Al3O18Ti3Y5 (space group P-1), (011) surface by ML-DFT-r2SCAN => ionization potential 6.7 eV
F2HgO3W (space group P21/m), (001) surface by ML-DFT-r2SCAN => ionization potential 8.5 eV
O9SbW2Y (space group C2/c), (010) surface by ML-r2SCAN+rVV10 => ionization potential 7.3 eV
Sr3SnSe4 (space group Cmmm), (021) surface by ML-DFT-r2SCAN => ionization potential 4.4 eV
In2O9Te3 (space group Pnma), (112) surface by ML-DFT-r2SCAN => ionization potential 6.5 eV
CaCr3O4 (space group Pm-3n), (100) surface by ML-DFT-r2SCAN => ionization potential 2.5 eV
HfSnF6 (space group Fm-3m), (100) surface by ML-DFT-r2SCAN => ionization potential 7.8 eV
MgIn2SiP4 (space group I-42m), (102) surface by ML-r2SCAN+rVV10 => ionization potential 5.6 eV